Estimates from a network trained on simulations for possibly hypothetical materials (not calculations).

At the ML-HSE06 hybrid DFT level, IrMn2O4 [P21/c] shows a predicted lowest direct energy gap with spin–orbit effects of 1.67 eV. At the ML-GW (G0W0@r2SCAN) level, O24Se9Zn [Cccm] shows a predicted lowest direct energy gap with spin–orbit effects of 5.25 eV. According to ML-GW (G0W0@r2SCAN), ordered Zr0.5Ti0.5SiO4 [P41212] has a predicted lowest direct energy gap with spin–orbit effects of 5.71 eV. According to ML-HSE06 hybrid DFT, BCs3Se3 [P21/m] has a predicted lowest direct energy gap with spin–orbit effects of 3.12 eV.